* rhombohedral Mg-Sc-Zn-Ga compound Mg₇Sc₃Zn₁₁Ga₁₅ (R3m): ML-r2SCAN meta-GGA volume-specific absorption cross-section σ_abs/V of a small sphere in H₂O (700–1350 nm) 2.9 μm²/μm³